Estimated by a model fitted to DFT

Im-3 IrAs3(110) on I4/mmm Ba2ZnN2(001) by ML-r2SCAN+rVV10 => work of separation W_sep 1.78 J/m2
pyrite-type PtAs2(100)/tetragonal PrOBr(001) interface by ML-r2SCAN+rVV10 => work of separation W_sep 0.58 J/m2
tetragonal Nb4N5(001)/bcc V(100) interface by ML-r2SCAN+rVV10 => work of separation W_sep 3.82 J/m2
C2/m TaAs2(20-1) on I4/mcm Ni2B(101) by ML-r2SCAN+rVV10 => work of separation W_sep 2.71 J/m2
cubic NdSe(100)/hexagonal SrP(10-10) interface by ML-r2SCAN+rVV10 (remark: this method failed a lab check: work of separation) => work of separation W_sep 1.11 J/m2
Pnma Mg2SiO4(010) on F-43m BAs(110) by ML-r2SCAN+rVV10 => work of separation W_sep 1.35 J/m2
tetragonal NbPd3(001)/orthorhombic Ir2Si(010) interface by ML-r2SCAN+rVV10 => work of separation W_sep 5.01 J/m2
P31c Si3N4(10-10) on R3c BiAlO3(11-20) by ML-r2SCAN+rVV10 => work of separation W_sep 4.43 J/m2
hexagonal TaS2(0001)/orthorhombic RuP2(010) interface by ML-r2SCAN+rVV10 (remark: this method failed a lab check: work of separation) => work of separation W_sep 0.73 J/m2
tetragonal CoPt(001)/cubic Cu3Au(100) interface by ML-r2SCAN+rVV10 => work of separation W_sep 4.57 J/m2
Pm-3m HfRu(111) on Fm-3m HfO2(111) by ML-r2SCAN+rVV10 (remark: this method failed a lab check: work of separation) => work of separation W_sep 1.93 J/m2
orthorhombic MoO3(100)/cubic AlP(100) interface by ML-r2SCAN+rVV10 => work of separation W_sep 1.61 J/m2
monoclinic Ni3Sn4(100)/tetragonal CuAu(110) interface by ML-r2SCAN+rVV10 => work of separation W_sep 2.52 J/m2
P6322 Ni3N(10-11) on P-6m2 LiPd(0001) by ML-r2SCAN+rVV10 => work of separation W_sep 3.03 J/m2
CsCl-type HoHg(110)/tetragonal ZrAl3(001) interface by ML-r2SCAN+rVV10 => work of separation W_sep 2.34 J/m2
Pm-3m MgPd(111) on Fm-3m VH2(111) by ML-r2SCAN+rVV10 => work of separation W_sep 2.09 J/m2